TiPt12Sn3 (P4/mmm, No. 123); ML-r²SCAN; plasma frequency 1.9 eV
Na2Nb4O11 (R-3c), interstitial Cl, in the growth that favours it most; ML-r²SCAN with HSE06 band edges (remark: further charges may be stable); formation energy (E_F = E_g/2) 3.7 eV
CuHgAlTe3 (Cm, No. 8); ML-HSE06 + spin-orbit coupling; average electron effective mass 0.12 mₑ
P6H8GaKN4 (Cmc2_1, No. 36); ML-HSE; optical permittivity ε_opt 3.5